Estimated by a model fitted to DFT

Task: estimate the ML-r2SCAN+rVV10 result for NaI(100) [Fm-3m] with a ZnS(110) [F-43m] overlayer.
Answer: work of separation 0.21 J/m²

Q: What does ML-r2SCAN+rVV10 give for P213 CoSi(111) on Cmcm KCuO2(110) (remark: this method failed a lab check: work of separation)?
A: The work of separation is 1.4 J/m².

Task: estimate the ML-r2SCAN+rVV10 result for TiSe2(0001) [P-3m1] with a Cr3C(010) [Pnma] overlayer.
Answer: work of separation 2.41 J/m²

Q: What does ML-r2SCAN+rVV10 give for GaAs(110) [F-43m] with a RbAu(110) [Pm-3m] overlayer?
A: The work of separation is 0.67 J/m².

Q: What does ML-r2SCAN+rVV10 give for Os(10-11) [P63/mmc] with a Zr2InN(0001) [P63/mmc] overlayer?
A: The work of separation is 5.7 J/m².

Task: estimate the ML-r2SCAN+rVV10 result for AlInAs2(112) [P-4m2] [zincblende (110)] with a ScB2(0001) [P6/mmm] overlayer (remark: this method failed a lab check: work of separation).
Answer: work of separation 2.32 J/m²

Q: What does ML-r2SCAN+rVV10 give for BaSe(100) [Fm-3m] with a Tm(0001) [P63/mmc] overlayer (remark: this method failed a lab check: work of separation)?
A: The work of separation is 0.94 J/m².

Q: What does ML-r2SCAN+rVV10 give for NdBO3(100) [Pnma] with a LaOBr(001) [P4/nmm] overlayer?
A: The work of separation is 0.43 J/m².

Task: estimate the ML-r2SCAN+rVV10 result for Pm-3m YAg(100) on Pnma GdGaO3(100) (remark: this method failed a lab check: work of separation).
Answer: work of separation 2.51 J/m²

Task: estimate the ML-r2SCAN+rVV10 result for In(110) [I4/mmm] with a Pt2Ge(10-10) [P-62m] overlayer.
Answer: work of separation 2.35 J/m²

Q: What does ML-r2SCAN+rVV10 give for V(110) on SrMoO4(112) (scheelite structure) (remark: this method failed a lab check: a work of adhesion's change between two substrates)?
A: The work of separation is 2.24 J/m².

Q: What does ML-r2SCAN+rVV10 give for P42/mnm MnO2(100) on Fm-3m CsH(100)?
A: The work of separation is 0.94 J/m².